Calculated results with some random noise added

hexagonal BN, pair made of a boron-site vacancy and oxygen replacing nitrogen
functional: approximate HSE
remark: v_B can rearrange into a lower defect
binding energy of the complex for Fermi level in the middle of the gap (energy released on pairing): 3.93 eV

diamond-cubic Ge (Fd-3m, No. 227), pair made of an oxygen interstitial defect and bismuth on a lattice site
functional: approximate HSE
remark: the host may rearrange around Bi_Ge–O_i(-1)
binding energy of the complex for Bi_Ge^{•} + O_i^{×} + 2 e⁻ → (Bi_Ge–O_i)′ (energy released on pairing): -0.29 eV